Estimates for ideal, clean interfaces

tetragonal CoPt(001)/tetragonal bismuth oxybromide (001) junction / ML-estimated r2SCAN+rVV10 (remark: this method failed a lab check: work of separation) / ideal work of separation 0.77 J/m2
cubic LaZn(110)/monoclinic tantalum oxynitride (100) junction / ML-estimated r2SCAN+rVV10 (remark: this method failed a lab check: work of separation) / ideal work of separation 1.83 J/m2
sodium(110) on a zirconium carbide (001) substrate / ML-estimated r2SCAN+rVV10 (remark: this method has passed no lab check, and failed one on pairs that react) / ideal work of separation 0.9 J/m2
Cmmm BiTi8O7(010) on Im-3m W(111) / ML-estimated r2SCAN+rVV10 / ideal work of separation 2.69 J/m2
rhombohedral germanium telluride (11$\bar{2}$0)/cubic cesium auride (110) junction / ML-estimated r2SCAN+rVV10 / ideal work of separation 0.63 J/m2
rhombohedral sodium yttrium sulfide (0001)/orthorhombic La$_{3}$TaO$_{7}$(110) junction / ML-estimated r2SCAN+rVV10 / ideal work of separation 1.85 J/m2
hexagonal Nb$_{3}$S$_{4}$(10$\bar{1}$0)/B20 PdGa(110) junction / ML-estimated r2SCAN+rVV10 / ideal work of separation 1.68 J/m2
Fm-3m Rh(111) on Imm2 Cu2SnTe3(101) / ML-estimated r2SCAN+rVV10 / ideal work of separation 2.04 J/m2
orthorhombic strontium pyrotantalate (010)/cubic lithium bromide (100) junction / ML-estimated r2SCAN+rVV10 / ideal work of separation 0.61 J/m2
tetragonal yttrium tetraboride (100)/bcc niobium(111) junction / ML-estimated r2SCAN+rVV10 / ideal work of separation 3.1 J/m2
orthorhombic Nb$_{2}$B$_{3}$(010)/hexagonal aluminum diboride (0001) junction / ML-estimated r2SCAN+rVV10 / ideal work of separation 4.7 J/m2
trigonal aluminum phosphate (10$\bar{1}$0)/orthorhombic AlInN$_{2}$(010) [wurtzite (10-10)] junction / ML-estimated r2SCAN+rVV10 / ideal work of separation 1.21 J/m2
cubic TbHg(100)/α-Ga(001) junction / ML-estimated r2SCAN+rVV10 / ideal work of separation 2.42 J/m2
monoclinic Nb$_{2}$Se(001)/tetragonal CuAu(110) junction / ML-estimated r2SCAN+rVV10 / ideal work of separation 1.51 J/m2
cubic lithium selenide (110)/half-Heusler TaRuSb(100) junction / ML-estimated r2SCAN+rVV10 / ideal work of separation 0.92 J/m2
tetragonal molybdenum disilicide (001)/rhombohedral RbHoS$_{2}$(11$\bar{2}$0) junction / ML-estimated r2SCAN+rVV10 (remark: this method failed a lab check: work of separation) / ideal work of separation 1.02 J/m2
Fm-3m Al(111) on I4/mcm Ta5Ge3(101) / ML-estimated r2SCAN+rVV10 / ideal work of separation 2.82 J/m2
P4/mmm TaRu(111) on P4/mbm Nb3B2(111) / ML-estimated r2SCAN+rVV10 / ideal work of separation 4.76 J/m2
aluminum(001) on a rutile-type silica(100) substrate / ML-estimated r2SCAN+rVV10 (remark: this method failed a lab check: a work of adhesion's change between two substrates) / ideal work of separation 0.36 J/m2
nickel(001) on a 4H-type silicon carbide (10$\bar{1}$0) substrate / ML-estimated r2SCAN+rVV10 (remark: this method failed its lab check) / ideal work of separation 3.84 J/m2
MoSi2-type OsAl$_{2}$(001)/rhombohedral bismuth telluride (0001) junction / ML-estimated r2SCAN+rVV10 / ideal work of separation 0.85 J/m2
anti-ThCr2Si2-type Gd$_{2}$BiO$_{2}$(101)/cubic thorium mononitride (100) junction / ML-estimated r2SCAN+rVV10 / ideal work of separation 1.65 J/m2
cubic LaCd(111)/hexagonal niobium gallium carbide (0001) junction / ML-estimated r2SCAN+rVV10 / ideal work of separation 2.87 J/m2
AuCu3-type TmIn$_{3}$(110)/skutterudite iridium triantimonide (110) junction / ML-estimated r2SCAN+rVV10 (remark: this method failed a lab check: work of separation) / ideal work of separation 2.13 J/m2
R-3m RbDyO2(0001) on F-43m BN(110) / ML-estimated r2SCAN+rVV10 / ideal work of separation 0.38 J/m2
hexagonal palladium monotelluride (10$\bar{1}$0)/cubic Ta$_{3}$Al$_{2}$C(110) junction / ML-estimated r2SCAN+rVV10 / ideal work of separation 2.88 J/m2
fcc platinum(111)/tetragonal diiron boride (211) junction / ML-estimated r2SCAN+rVV10 / ideal work of separation 4.78 J/m2
TiN(001) on NaTaO3(010) (orthorhombic perovskite structure) / ML-estimated r2SCAN+rVV10 (remark: this method failed a lab check: a work of adhesion's change between two substrates) / ideal work of separation 1.14 J/m2
I41/amd Sn(110) on I-42d CuInSe2(103) / ML-estimated r2SCAN+rVV10 (remark: this method failed a lab check: work of separation) / ideal work of separation 0.9 J/m2
rhombohedral Bi$_{4}$Se$_{3}$(0001)/L12 VRh$_{3}$(110) junction / ML-estimated r2SCAN+rVV10 / ideal work of separation 2.56 J/m2
L12 CuAu$_{3}$(100)/hexagonal ruthenium(0001) junction / ML-estimated r2SCAN+rVV10 / ideal work of separation 3.59 J/m2
cubic AuZn(110)/hexagonal lead iodide (0001) [4H polytype] junction / ML-estimated r2SCAN+rVV10 (remark: this method failed a lab check: work of separation) / ideal work of separation 0.31 J/m2